Estimates from a network trained on simulations (not first-principles results).

formula; functional; remark; energy of formation ΔE_f [eV per atom]
non-crystalline Au-N-Fe (29 at.% N and 12 at.% Fe, balance Au); ML-r2SCAN; a learned potential made the glass; 0.14
non-crystalline niobium hafnium tantalum oxide (Hf/(Nb+Hf+Ta) = 0.37, Ta/(Nb+Hf+Ta) = 0.22); ML-r2SCAN+rVV10; a learned potential made the glass; -3.18
non-crystalline AlSiON (20.4 at.% Al, 20.4 at.% Si, 34.9 at.% O and 24.3 at.% N); ML-r2SCAN+rVV10; a learned potential made the glass; -2.24
non-crystalline silicon tantalum oxide (Ta/(Si+Ta) = 0.29); ML-r2SCAN+rVV10; a learned potential made the glass; -2.98